Surrogate-model predictions

4H-SiC (P63mc), Sb on Si's site next to a vacancy of C | surrogate HSE06 (remark: shallow levels aren't counted) | transition level above valence band (+1/0): 1.96 eV
monoclinic HfO₂, pair made of C in an interstitial position and Sn on the Hf site | surrogate HSE06 (remark: shallow levels aren't counted) | transition level below conduction band (+1/0): 2.64 eV